ML estimates for possibly hypothetical materials (not calculations).

Q: What does ML-r2SCAN+rVV10 give for amorphous Al91Ge9 oxide (remark: a learned potential made the glass)?
A: The formation energy E_f is -3.06 eV/atom.

Q: What does an ML model of the study of adsorption in HSE06 (starting from r2SCAN's structures) give for a (110)-oriented ZnLa2Mg surface (#225)?
A: The HSE06 adsorption energy of H is -0.84 eV.

Task: estimate the ML model of the study of adsorption in HSE06 (starting from r2SCAN's structures) result for the (11-20) surface of Zr2Cu17 (R-3m).
Answer: HSE06 adsorption energy of H -0.77 eV

Task: estimate the ML-HSE06 with spin–orbit coupling result for the junction between Ge0.875Si0.125 and Al0.375In0.625P on a (001) Ge substrate (remark: this method failed a lab check).
Answer: CBM of In0.625Al0.375P relative to Si0.125Ge0.875 0.26 eV